Machine-learning estimates for known or invented materials (not first-principles results).

Formula  Theory  Remark  n-type SBH [eV]
N-terminated diamond(100)–RuSb interface  ML-r²SCAN with HSE06 band edges  this method failed a lab check  3.38
GaP(110)–AuSb$_{2}$ interface  ML-r²SCAN with HSE06 band edges  this method failed a lab check  1.36